Compound & Space group & Theory & N(E$_F$) [per eV per atom] \\
\hline
SnCrS$_4$ & P2/m, no. 10 & ML-r2SCAN+rVV10 & 0.477 \\